crystal & space group & method & C33 [GPa] \\
\hline
DyTiAs₂Te₂ & Imm2 & ML-r2SCAN & 127 \\
MgBe₂P₆S₄O₈ & C2/m & ML-r2SCAN+rVV10 & 41 \\
HfTa₅Mo₄ & P4/mmm & ML-r2SCAN & 323 \\
Y₂Sc₃Fe₄Ru & P4/mmm & ML-r2SCAN & 121 \\